Machine-learning estimates, not calculations

Formula  Functional  Remark  Work of separation [J/m²]
rhombohedral MoB2(10-14)/cubic Li3Sb(111) junction  ML-estimated r²SCAN+rVV10  this method failed a lab check: work of separation  1.53